Values estimated by a neural network for possibly hypothetical materials (not first-principles results):

Calculations on TiRhPt2 [I4/mmm] with ML-DFT (r2SCAN) yield an elastic tensor component C66 of 166 GPa.